Rough figures, taken from calculations and perturbed at random

β-Ga2O3, pair made of sulfur at the oxygen position and interstitial oxygen
functional: approximate HSE06
remark: S_O–O_i(+2) has rearranged away from the named sites
(0/2+) charge transition level above the VBM: 1.91 eV

monoclinic HfO2 in P21/c, pair made of fluorine at the oxygen position and lanthanum at the hafnium position
functional: approximate HSE06
remark: the host may rearrange around F_O–La_Hf(+2)
(1+/2+) charge transition level above the VBM: 0.48 eV

wurtzite AlN, pair made of scandium at the aluminum position and a nitrogen vacancy
functional: approximate HSE06
(2-/1-) charge transition level above the VBM: 5.41 eV

c-Si, pair made of a substitutional aluminum atom and a substitutional indium atom
functional: approximate HSE06
(1-/0) charge transition level above the VBM: 1.06 eV